According to ML-r2SCAN+rVV10, amorphous Si62Al30Ti8 oxide (remark: a learned potential made the glass) has a per-atom formation energy of -3.03 eV/atom.
At the ML-r2SCAN+rVV10 level, amorphous Mg46Zr37La17 oxide (remark: a learned potential made the glass) shows a per-atom formation energy of -3.38 eV/atom.
According to ML-r2SCAN+rVV10, amorphous Sn63Si33In4 oxide (remark: a learned potential made the glass) has a per-atom formation energy of -2.09 eV/atom.
According to ML-r2SCAN+rVV10, a-Si19Sb14Te67 (remark: a learned potential made the glass) has a per-atom formation energy of 0.02 eV/atom.
At the ML-r2SCAN meta-GGA level, Fe83B12Sr5 metallic glass (remark: a learned potential made the glass) shows a per-atom formation energy of 0.11 eV/atom.
According to ML-r2SCAN+rVV10, a-Zr13Se80Te7 (remark: a learned potential made the glass) has a per-atom formation energy of -0.26 eV/atom.
According to ML-r2SCAN+rVV10, amorphous 64HfO2–36TiO2 (mol%) (remark: a learned potential made the glass) has a per-atom formation energy of -3.59 eV/atom.
At the ML-r2SCAN+rVV10 level, amorphous 47.1Ga2O3–34.6In2O3–10.6Al2O3–7.7SnO2 (mol%) (remark: a learned potential made the glass) shows a per-atom formation energy of -2.04 eV/atom.
According to ML-r2SCAN+rVV10, a-Ge14Sn11Se49Ta26 (remark: a learned potential made the glass) has a per-atom formation energy of -0.54 eV/atom.
At the ML-r2SCAN meta-GGA level, amorphous Ni62Al18La12B8 (remark: a learned potential made the glass) shows a per-atom formation energy of -0.32 eV/atom.
At the ML-r2SCAN+rVV10 level, amorphous 76.2HfO2–10.5Al2O3–13.3TiO2 (mol%) (remark: a learned potential made the glass) shows a per-atom formation energy of -3.60 eV/atom.
According to ML-r2SCAN+rVV10, a-C59Zn32N9 (2.769 g/cc) (remark: a learned potential made the glass) has a per-atom formation energy of 0.27 eV/atom.
At the ML-r2SCAN+rVV10 level, amorphous Cr62Y23Mg15 oxide (remark: a learned potential made the glass) shows a per-atom formation energy of -2.62 eV/atom.
According to ML-r2SCAN+rVV10, amorphous 59.1BaO–25.8Lu2O3–15.1SiO2 (mol%) (remark: a learned potential made the glass) has a per-atom formation energy of -3.35 eV/atom.
According to ML-r2SCAN+rVV10, amorphous 59.6Nb2O5–32.7Ta2O5–7.7ZrO2 (mol%) (remark: a learned potential made the glass) has a per-atom formation energy of -2.92 eV/atom.
At the ML-r2SCAN+rVV10 level, amorphous 69.5Nb2O5–30.5TiO2 (mol%) (remark: a learned potential made the glass) shows a per-atom formation energy of -2.91 eV/atom.
At the ML-r2SCAN+rVV10 level, a-Ge25Si11Hf54Se10 (remark: a learned potential made the glass) shows a per-atom formation energy of -0.65 eV/atom.
At the ML-r2SCAN meta-GGA level, Co82B13C5 metallic glass (remark: a learned potential made the glass) shows a per-atom formation energy of 0.12 eV/atom.
According to ML-r2SCAN+rVV10, amorphous Al40Hf27Sr19La14 oxide (remark: a learned potential made the glass) has a per-atom formation energy of -3.48 eV/atom.
According to ML-r2SCAN+rVV10, a-Al0.54Si0.36P0.1O1.251N0.353 (remark: a learned potential made the glass) has a per-atom formation energy of -2.57 eV/atom.
At the ML-r2SCAN+rVV10 level, amorphous Al60Hf26As14 oxide (remark: a learned potential made the glass) shows a per-atom formation energy of -3.13 eV/atom.
According to ML-r2SCAN+rVV10, a-Hf0.52La0.34Zr0.14O1.073N0.505 (remark: a learned potential made the glass) has a per-atom formation energy of -3.05 eV/atom.
At the ML-r2SCAN+rVV10 level, a-Ge55In18S15Se12 (remark: a learned potential made the glass) shows a per-atom formation energy of -0.11 eV/atom.
At the ML-r2SCAN+rVV10 level, amorphous 32Al2O3–28B2O3–40GeO2 (mol%) (remark: a learned potential made the glass) shows a per-atom formation energy of -2.52 eV/atom.